These calculated values have been blurred a little, so none is exact

monoclinic HfO2, substitutional Si on the Hf site directly beside the Sc-on-Hf substitution by approximate HSE06 -> 0/-1 level relative to the VBM 1.38 eV